Predictions of a model fitted to DFT for real and hypothetical materials.

NaMnRhO4(SO4) (I-4); ML-r2SCAN; mean atomic volume: 12.0 Å3/atom
Cu$_2$PdF$_6$ (copper palladium fluoride) (No. 15); ML-r2SCAN+rVV10; mean atomic volume: 12.9 Å3/atom